Properties predicted by machine learning for possibly hypothetical materials:

Nb2UTa3C6 [P63/mcm]
functional: ML-DFT (r2SCAN)
magnetic moment per atom: 0.000 μ_B/atom

HfTeO2 [P21/c]
functional: ML-r2SCAN+rVV10
magnetic moment per atom: 0.000 μ_B/atom

MnPdTeO6 [P-31c, No. 163]
functional: ML-r2SCAN+U
magnetic moment per atom: 0.000 μ_B/atom

AlO(NO3) [F-43m, No. 216]
functional: ML-r2SCAN+U
magnetic moment per atom: 0.000 μ_B/atom